At the ML-r2SCAN level, Ru4PtNb3 (space group I4/mmm) shows an imaginary part of the interband dielectric function at 3 eV of 32.4. At the ML-r2SCAN level, AuNi4Ti (space group F-43m) shows an imaginary part of the interband dielectric function at 3 eV of 16.0.